# ML estimates for known or invented materials

[ML-r²SCAN] Ca2Pd15Cd2 (space group No. 166): estimated bandgap = 0.00 eV
[ML-r²SCAN] Ru2WSi (space group I4/mmm): estimated bandgap = 0.00 eV